LaOBr(001) (matlockite type)/TiAl(101) interface
functional: ML-r2SCAN+rVV10 with HSE06 band edges
electron barrier: 1.2 eV

O8 Sr6 Zr1 (Fm-3m), substitutional Co impurity at the Zr site
functional: ML-r2SCAN with HSE06 band edges
remark: further charges may be stable
transition level above valence band (+1/0): 1.3 eV

Y<sub>0.5</sub>Bi<sub>0.5</sub>InO<sub>3</sub>/KTaO<sub>3</sub> heterostructure, strained to SrTiO<sub>3</sub> (001)
functional: an ML model of a dielectric-dependent hybrid+SOC
remark: this method failed a lab check
electron barrier from the first layer into the second: -1.4 eV

Cs2 Cu9 O8 Tl2 (P6<sub>3</sub>/m)
functional: ML-r2SCAN+U+rVV10
predicted band gap: 0.5 eV

β-Al<sub>0.5</sub>In<sub>0.25</sub>Ga<sub>1.25</sub>O<sub>3</sub>/β-Al<sub>1.25</sub>In<sub>0.25</sub>Ga<sub>0.5</sub>O<sub>3</sub> heterostructure, strained to β-Al<sub>1.25</sub>In<sub>0.25</sub>Ga<sub>0.5</sub>O<sub>3</sub> (−201)
functional: an ML model of a dielectric-dependent hybrid+SOC
remark: this method failed a lab check
hole barrier from the first layer into the second: 0.3 eV

CaZn3As3 (P63mc), (0001) surface
functional: ML-r2SCAN+rVV10
surface energy: 0.6 J/m2

Co(0001)–1L Bi<sub>2</sub>Te<sub>3</sub> interface
functional: ML-r2SCAN+rVV10
unrelaxed work of separation: 1.4 J/m²

Nb7 S8 (11-20) surface (P3m1)
functional: ML-RPBE
adsorption energy of O by RPBE: -1.8 eV

ordered MgTe<sub>0.5</sub>Se<sub>0.5</sub> (11-23) surface (R3m), from the bulk band edges
functional: ML-HSE06 hybrid DFT
ionization potential: 6.3 eV

a-Si₀.₇₃Mg₀.₁₈B₀.₀₉O₀.₇₁N₀.₇₁
functional: ML-r2SCAN+rVV10
remark: a learned potential made the glass
density: 2.7 g/cm³

selenium in titanium at 600 K
functional: ML-r2SCAN meta-GGA
free energy of segregation to grain boundaries: -0.6 eV

Ag3 As1 Lu1 Mn1 Pd7 (P-31c)
functional: ML-r2SCAN meta-GGA
bulk modulus: 134 GPa